Crystal; Symmetry; Case; Functional; Remark; Result
amorphous Ho0.7Al0.3O1.5 on monolayer WS2; -; -; ML-r²SCAN with hybrid band edges; "a learned potential made the glass; this method failed a lab check; 4f levels left out"; conduction band offset Ec(insulator) − Ec(semiconductor) 2.9 eV
triclinic Sc3AlZn4O10 (100) surface; P1; -; ML-r²SCAN; -; IP 6.0 eV
monoclinic silicon dioxide (SiO2); P21/c; substitutional gallium impurity at the silicon site (GaSi); ML-DD-RSH-CAM; further charges may be stable; (0/−) CTL above the VBM 4.1 eV
KTaO3/LaAl0.75In0.25O3 heterostructure, coherently strained to (001)-oriented GdScO3; -; -; an ML model of a dielectric-dependent hybrid+SOC; this method failed a lab check; valence band offset Ev(first layer) − Ev(second layer) -0.1 eV
Zr3Si2/AlN(10-10) stack; -; -; ML-r²SCAN with HSE06 band edges; this method failed a lab check; electron injection barrier 2.4 eV
Zn/AlGaN2(000-1) stack; -; -; ML-r²SCAN; -; areal energy density of the interface 1.4 J m-2
monoclinic Rb(NH3)2Br; C2/c; -; ML-HSE06; -; predicted E_gap 5.4 eV
amorphous Ta0.9Si0.1O2.45 on monolayer MoS2; -; -; ML-r²SCAN with hybrid band edges; "a learned potential made the glass; this method failed a lab check"; conduction band offset Ec(insulator) − Ec(semiconductor) 1.1 eV
amorphous SiO2/HfO2 stack with an oxide layer whose cations are 75% dysprosium and 25% lutetium; -; -; ML-r²SCAN; "a learned potential made the glass; this method failed a lab check; the HfO2 is largely crystalline"; threshold-voltage change (ΔVTH) -0.35 V
orthorhombic BaSbO(AsO3); Pnma; -; ML-r²SCAN; without LO-TO splitting; highest Γ-point phonon frequency 831 cm⁻¹
amorphous Se92B8 oxynitride with 36% N; -; -; ML-r²SCAN+rVV10; a learned potential made the glass; energy of formation -0.7 eV atom⁻¹
amorphous Ta70Si21La7Ti2 oxide; -; -; ML-r²SCAN; a learned potential made the glass; ΔEf -3.0 eV atom⁻¹